- GaP0.375As0.625/AlSb0.4375As0.5625 heterostructure, strained to InP (001): ML-HSE06 + spin-orbit coupling (remark: this method failed a lab check) ΔE_v (first layer relative to the second layer) 0.2 eV